Machine-learning estimates, not calculations

orthorhombic YF₃(101) grown on hexagonal TlInS₂(0001); ML-r2SCAN+rVV10; work of separation (WoS) 0.28 J/m2
β-silicon nitride-type Si₃N₄(0001)–Hf(0001) interface; ML-r2SCAN+rVV10 (remark: this method failed its lab check); interfacial cleavage energy 3.56 J/m2
Pm-3n Mo3Ga(111) on P63/mmc Hf2S(10-10); ML-r2SCAN+rVV10; work of separation (WoS) 3.12 J/m2
R-3m Ca2PI(10-14) on Ima2 Ba2In2O5(100); ML-r2SCAN+rVV10; work of separation (WoS) 1.08 J/m2
cubic GaSb(110) grown on rhombohedral InF₃(101̄4); ML-r2SCAN+rVV10; work of separation (WoS) 0.96 J/m2
cubic TaIr₃(111) grown on cubic Fe(100); ML-r2SCAN+rVV10; work of separation (WoS) 4.55 J/m2
tetragonal TiAl(001) grown on tetragonal PtS(110); ML-r2SCAN+rVV10 (remark: this method failed a lab check: work of separation); work of separation (WoS) 4.31 J/m2
tetragonal InPS₄(100) grown on orthorhombic PbO(100); ML-r2SCAN+rVV10; work of separation (WoS) 0.23 J/m2
P-62m TaN(11-20) on Fd-3m LaMg2(100); ML-r2SCAN+rVV10; work of separation (WoS) 2.84 J/m2
orthorhombic CaAg(111) grown on tetragonal Ba₂Nb₅O₉(001); ML-r2SCAN+rVV10; work of separation (WoS) 1.81 J/m2
hexagonal MgB₂(0001) grown on trigonal Rb₂PtC₂(112̄0); ML-r2SCAN+rVV10 (remark: this method failed a lab check: work of separation); work of separation (WoS) 1.25 J/m2
tetragonal Nb₄O₅(100) grown on cubic RuAl(110); ML-r2SCAN+rVV10; work of separation (WoS) 3.66 J/m2
hexagonal NbB₂(101̄1) grown on rhombohedral RbSmSe₂(101̄4); ML-r2SCAN+rVV10 (remark: this method failed a lab check: work of separation); work of separation (WoS) 0.93 J/m2
HfSi₂(101)–Cu₃Au(111) interface; ML-r2SCAN+rVV10 (remark: this method has passed no lab check, and failed one on pairs that react); interfacial cleavage energy 2.67 J/m2
R-3m CuRhO2(01-12) on Fm-3m Li2S(110); ML-r2SCAN+rVV10; work of separation (WoS) 0.99 J/m2
tetragonal FePt(101) grown on tetragonal Ta₅Ge₃(110); ML-r2SCAN+rVV10; work of separation (WoS) 3.95 J/m2
tetragonal PtS(112) grown on monoclinic Te₂O₅(100); ML-r2SCAN+rVV10; work of separation (WoS) 1.45 J/m2
cubic YMg(110) grown on tetragonal Nb₄O₅(100); ML-r2SCAN+rVV10; work of separation (WoS) 2.88 J/m2
orthorhombic SrCaGe(001) grown on tetragonal Ba₂SnO₄(001); ML-r2SCAN+rVV10; work of separation (WoS) 0.79 J/m2
Fm-3m VN(100) on Fm-3m TbTe(100); ML-r2SCAN+rVV10; work of separation (WoS) 1.04 J/m2
P4/mmm MnPd(101) on P6/mmm TaB2(0001); ML-r2SCAN+rVV10; work of separation (WoS) 3.98 J/m2
C49 HfGe₂(021) grown on tetragonal Bi₂O₂Se(103); ML-r2SCAN+rVV10 (remark: this method failed a lab check: work of separation); work of separation (WoS) 1.23 J/m2
trigonal HfS₂(0001) grown on rhombohedral Bi₂Se₃(0001); ML-r2SCAN+rVV10; work of separation (WoS) 0.23 J/m2
NbC(001)–Pb(111) interface; ML-r2SCAN+rVV10 (remark: this method has passed no lab check, and failed one on pairs that react); interfacial cleavage energy 0.95 J/m2
Cmcm AgCuS(010) on F-43m ZnSe(100); ML-r2SCAN+rVV10; work of separation (WoS) 0.45 J/m2
face-centered cubic Pb(100) grown on tetragonal NaMgAs(001); ML-r2SCAN+rVV10 (remark: this method failed a lab check: work of separation); work of separation (WoS) 0.45 J/m2
3C-Ag(100) grown on hexagonal BeO(112̄0); ML-r2SCAN+rVV10 (remark: this method failed a lab check: work of separation); work of separation (WoS) 0.53 J/m2
tetragonal FePt(001) grown on face-centered cubic Au(110); ML-r2SCAN+rVV10; work of separation (WoS) 3.53 J/m2
tetragonal Hf₃Te₂(001) grown on tetragonal TiAl₃(112); ML-r2SCAN+rVV10; work of separation (WoS) 0.84 J/m2
MgCu2-type YPt₂(110) grown on face-centered cubic Au(111); ML-r2SCAN+rVV10; work of separation (WoS) 2.6 J/m2
P4/nmm SrHCl(001) on Fdd2 Sr3As4(110); ML-r2SCAN+rVV10; work of separation (WoS) 0.41 J/m2
B32 LiGa(111) grown on orthorhombic YSi(010); ML-r2SCAN+rVV10; work of separation (WoS) 1.6 J/m2